Estimates, from a fitted model

# ML-estimated ionization energy [electron volts]; ML-estimated Debye temperature θ_D [K]; ML-estimated bandgap [eV]
Cu3AlS3: 5.5, 313, 2.13
Zn0.6Sn1.4N2: 5.5, 443, 1.44
Si0.01B0.99Sb: 5.1, 463, 1.44
K3Sb2I9: 5.9, 119, 2.00
Zn0.81Sn1.19N2: 5.8, 432, 1.42
Ba0.92Sr0.08S: 4.9, 243, 3.72
K5GeAs3: 2.4, 195, 1.08
Na12ZnAg2C8N16: 4.9, 325, 3.56
TeBr2: 6.2, 125, 1.91
NaCdP: 4.3, 287, 1.07
Cc Cu1.9Li0.1SnS3: 5.5, 283, 1.03
I2O7: 9.4, 275, 3.11
GeO: 5.7, 380, 1.97
Li2NaAs: 3.4, 408, 1.76
RbPdBrCl2: 6.4, 149, 1.96
Sr2As2Sn: 3.5, 246, 0.59
ZrS1.9Se0.1: 6.9, 274, 1.70
Ca0.97Al0.03TiO3: 7.2, 637, 3.34
BaMg5As4: 4.6, 338, 1.45
Ag1.93Li0.07SnSe3: 5.9, 155, 0.89
Pt0.97S0.8Se1.2: 5.6, 221, 0.84
Sn2Au3F13: 9.1, 175, 2.79
TeP: 5.1, 195, 1.15
Rb3CdI5: 6.2, 102, 3.86